Estimated by a model fitted to DFT

Interstitial chromium beside an extra, interstitial carbon atom in 4H-SiC was studied in ML-estimated HSE06 (remark: shallow levels aren't counted), where its transition level above valence band (0/-1) equals 2.82 eV.

Within surrogate HSE06, a complex of a C_Al substitution and a Fe_Al substitution in sapphire (Al2O3) (remark: shallow levels aren't counted) is found to have an energy of the -4/-5 transition above the valence band top of 7.3 eV.